Surrogate-model predictions for possibly hypothetical materials.

When orthorhombic GaIrLa (space group Pnma) is calculated with ML-DFT (r2SCAN), the F$_{vib}$ including zero-point energy at 1000 K is -501 meV/atom.
We ran ML-r2SCAN+rVV10 on Ca2BeP (space group R-3m) and found that its isochoric specific heat capacity (298 K) is 0.732 kJ/(kg K).